According to ML-r²SCAN+rVV10, C2H5KN3O3PS2 in P-1 (remark: without LO-TO splitting) has a highest optical phonon frequency at Γ of 3578 cm^-1. According to ML-r²SCAN+rVV10, LiClO4·3H2O in P6_3mc (remark: without LO-TO splitting) has a highest optical phonon frequency at Γ of 3775 cm^-1.